Machine-learning estimates, not calculations

[surrogate r²SCAN+rVV10] P3121 AlAsO4(01-12) on P2/c MgWO4(010): work of separation = 0.97 J m-2
[surrogate r²SCAN+rVV10] ThN (110) on Pd (100): work of separation = 3.72 J m-2
[surrogate r²SCAN+rVV10] HgIn (112̄0) on NiSi (111): work of separation = 2.2 J m-2
[surrogate r²SCAN+rVV10] Mg-terminated MgB₂ (0001) covered by RuAl (110) (remark: this method has passed no lab check, and failed one on pairs that react): work of separation = 3.16 J m-2
[surrogate r²SCAN+rVV10] I41md NbAs(001) on P-3m1 BaMg2Sb2(0001) (remark: this method failed a lab check: work of separation): work of separation = 2.05 J m-2
[surrogate r²SCAN+rVV10] S-terminated Ti₂SC (0001) covered by Mg (0001) (remark: this method has passed no lab check, and failed one on pairs that react): work of separation = 1.86 J m-2
[surrogate r²SCAN+rVV10] W₂C (101) covered by Al (111) (remark: this method has passed no lab check, and failed one on pairs that react): work of separation = 3.4 J m-2
[surrogate r²SCAN+rVV10] CoSi₂ (110) on Cu₂CdSnTe₄ (001) (remark: this method failed a lab check: work of separation): work of separation = 1.19 J m-2
[surrogate r²SCAN+rVV10] NdMg₂ (111) on hexagonal MoTe₂ (0001) (remark: this method failed a lab check: work of separation): work of separation = 1.27 J m-2
[surrogate r²SCAN+rVV10] MnAl (001) on HfN (100): work of separation = 2.72 J m-2
[surrogate r²SCAN+rVV10] NbC (100) on Nb₅B₆ (010): work of separation = 5.68 J m-2
[surrogate r²SCAN+rVV10] Fm-3m Au(111) on Cmcm ZrSi(001): work of separation = 2.74 J m-2
[surrogate r²SCAN+rVV10] InTaO₄ (1̄11) covered by Pd (111) (remark: this method failed a lab check: a work of adhesion's change between two substrates): work of separation = 1.26 J m-2
[surrogate r²SCAN+rVV10] YSi (111) on Ho (101̄0): work of separation = 2.26 J m-2
[surrogate r²SCAN+rVV10] Cu₂GeTe₃ (101) on CaIn₂P₂ (0001) (remark: this method failed a lab check: work of separation): work of separation = 1.54 J m-2
[surrogate r²SCAN+rVV10] NiSi (011) on WTe₂ (001): work of separation = 0.71 J m-2
[surrogate r²SCAN+rVV10] Sr₂Ru₃O₁₀ (101̄) on Sr₃Ti₂O₇ (001) (remark: this method failed a lab check: work of separation): work of separation = 0.93 J m-2
[surrogate r²SCAN+rVV10] AuZn (110) on SrPd₂ (100): work of separation = 2.56 J m-2
[surrogate r²SCAN+rVV10] Cu (111) on TlBiTe₂ (0001) (remark: this method failed a lab check: work of separation): work of separation = 0.75 J m-2
[surrogate r²SCAN+rVV10] Cr₃Si (110) on Cu₂SnS₃ (010) (remark: this method failed a lab check: work of separation): work of separation = 3.66 J m-2
[surrogate r²SCAN+rVV10] Pt(001) on BaO-ended BaSnO3(001) (cubic perovskite structure) (remark: this method failed a lab check: a work of adhesion's change between two substrates): work of separation = 1.2 J m-2
[surrogate r²SCAN+rVV10] P42/mnm MoO2(100) on Pm-3n V3Sb(110): work of separation = 4.12 J m-2
[surrogate r²SCAN+rVV10] Imm2 Cu2GeTe3(101) on P21/m MoTe2(001): work of separation = 0.46 J m-2
[surrogate r²SCAN+rVV10] WC-terminated W₂C (110) covered by Nb (110) (remark: this method has passed no lab check, and failed one on pairs that react): work of separation = 4.92 J m-2